Learned estimates of DFT results for known or invented materials:

When Hf₂Be₂Si₃ (space group No. 166) is calculated with ML-DFT (r2SCAN), the electrical resistivity at 300 K is 16.8 μΩ cm. When ScVMn₄ (space group No. 216) is calculated with ML-DFT-PBEsol, the electrical resistivity at 300 K is 95 μΩ cm. We ran ML-DFT-PBEsol on Fe₂Co₃Si (space group No. 164) and found that its electrical resistivity at 300 K is 7.0 μΩ cm. We ran ML-DFT (r2SCAN) on Pr₃NiP₁₀ (space group No. 47) and found that its electrical resistivity at 300 K is 61 μΩ cm.